# Learned estimates of DFT results for possibly hypothetical materials (not simulated directly)

ML-r²SCAN shifted to the HSE06 gap gives monoclinic KLaP$_4$O$_{12}$ (C2/c, no. 15) a refractive index extrapolated to infinite wavelength of 1.579.
ML-r²SCAN+rVV10 predicts that Hf3ZrTe4S4 (P63mc) has an interband contribution to ε$_2$ at 3 eV of 4.99.
ML-r²SCAN+U+rVV10 gives TlAsCo2Cl8 (R-3) a m$_h$* (∥ c) of 7.5 m_0.
ML-HSE06+SOC gives the In$_{0.0625}$Al$_{0.5}$Ga$_{0.4375}$N/In$_{0.125}$Al$_{0.4375}$Ga$_{0.4375}$N heterojunction, pseudomorphic on ZnO(0001) an estimated band gap of In$_{0.125}$Al$_{0.4375}$Ga$_{0.4375}$N of 3.43 eV.